Estimates, from a fitted model

Table. ML-estimated high-frequency dielectric constant.
CsCr3S5 = 7.8
BiCl11Sn2 = 3.4
FeNbO6Sr2 = 5.1
GeFe4S8 = 11
KSnAs2 = 9
SbClS = 7.5
BaNi2V2S8 = 9
Na9Al2Ga3F24 = 1.8
LiTa2CrO7 = 4.7
Cr3RhF12 = 2.9
Zr0.4Hf0.6Br2.87 (P63/mcm) = 8
Rb5Ti2F13 = 2.1
TbGaS3 = 6.1
Al0.114Sn0.006Ga0.38In0.5P = 9
Cd2Si = 17
MgV2F12 = 2.4
RbSe2SbO7 = 3.2
K1.54Zn0.3Sn7.7O16 = 3.6
antimony phosphide = 24
Sr4Bi6Te13 = 22
RbPb4Se2I5 = 7.5
Tm2TlBiSe2O11 = 4.0
EuBiS3 (Pnma, No. 62) = 10
Li2ErCoBr3Cl4 = 3.2
Yb2GeSe3 = 9
Sn4W3Se8S6 = 11
K2CeBr5 = 2.8
CrCl (F-43m, No. 216) = 5.1
In3Bi4Sb3Se9S6 = 13
Fe0.47Cu0.53Cr2S4 = 11
Ge2Bi2Te4Se = 33